* Pt₃Lu on HfO₂: ML-r²SCAN (remark: a learned potential made the glass; this method failed a lab check) effective work function 4.4 eV